The following values are all machine-learning estimates of the named functional's results, rather than calculations or measurements. Some random noise has been added.

[ML-predicted HSE06] The complex binding energy (> 0 is attractive) for neutral pair from neutral constituents for a Ba–Cu defect pair (Ba_In–Cu_i) in InP is about 1.51 eV.
Entry for the Al–Mo complex (Al_i–Mo_In) in bixbyite indium(III) oxide (Ia-3): ML-predicted HSE06 binding energy Eb (> 0 is attractive) for neutral defects = -1.3 eV.
Applied to bismuth replacing oxygen paired with sodium at an interstitial site (Bi_{O}–Naᵢ) in wurtzite zinc oxide, ML-predicted HSE06 gives the binding energy (positive = bound) for neutral defects as 0.7 eV.
The ML-predicted HSE06 prediction for the binding energy E_b for neutral pair from neutral constituents (positive means attraction) of As on O's site next to interstitial H in ZrSiO4 (I41/amd) is 3.9 eV.
For reference, the ML-predicted HSE06 binding energy (positive if they attract) (between neutral defects) for the N_S–C_Zn center in cubic ZnS is 5.6 eV.
Question: For the (W_Cu–Cl_O) defect complex in red copper oxide (Cu2O) (No. 224), what is the binding energy (isolated defects minus complex) for neutral defects in ML-predicted HSE06? Answer: 0.7 eV.
For an oxygen interstitial neighboring gallium replacing titanium (O$_{i}$–Ga$_{Ti}$) in anatase titania, we find the ML-predicted HSE06 pair binding energy (positive = bound) for neutral defects to be 0.40 eV.
Here the E_bind for neutral pair from neutral constituents (isolated defects minus complex) for Ba at the Sr position neighboring the Cu interstitial (Ba_Sr–Cu_i) in tetragonal O3SrTi is given by ML-predicted HSE06 as 0.54 eV.
ML-predicted HSE06 | Mo on the W sublattice with an adsorbed Mo atom as its nearest neighbour in 1L WS2 | association energy (energy released on pairing, with all species neutral) | 1.7 eV
